Estimates, from a fitted model

# ML-estimated static permittivity; ML-estimated compression modulus [GPa]; ML-estimated enthalpy of formation [eV/at.]; ML-estimated bandgap [eV]
Ga$_3$Li$_9$P$_8$S$_{29}$: 7.7, 26.3, -0.81, 2.96
Sr5Ta3.72Nb0.28O15: 34.6, 129, -3.31, 4.30
La$_{0.6}$Y$_{0.4}$VO$_4$: 12.1, 112, -3.17, 3.42
Al$_2$Na$_2$O$_7$Sb$_2$: 8.3, 52, -2.38, 4.04
Ba₂Yb₀.₀₅Ho₀.₉₅NbNd₀.₀₁₈O₆.₀₃₆: 40.8, 147, -3.44, 3.82
ErSnTaO₆: 19.4, 179, -3.01, 4.27
B$_2$Fe$_4$O$_9$: 16.7, 194, -2.02, 2.28
GdCuB5As2O13: 7.1, 77, -2.35, 3.15
As$_2$FeK$_3$O$_8$: 9.1, 51, -1.83, 2.45
LaSe$_{12}$Sr$_3$Ta$_3$: 27.0, 43.6, -1.45, 1.13
Co$_2$MoO$_9$Pr$_2$: 17.5, 130, -2.46, 1.39
Li$_{12}$Na$_2$O$_{19}$Te$_4$: 11.0, 80, -1.94, 4.40
AgI0.8F0.2: 10.7, 31.3, -0.44, 2.15
Rb2LiBr0.92Cl0.08O: 8.9, 22.0, -1.71, 3.46
InNbO$_6$Zn$_2$: 19.3, 170, -2.21, 3.61
EuO$_3$W: 24.0, 174, -2.67, 0.62
Cs$_{0.9}$K$_{0.1}$Br: 6.6, 15.6, -2.10, 6.90
OPSbSr$_4$: 24.3, 49.4, -1.74, 1.49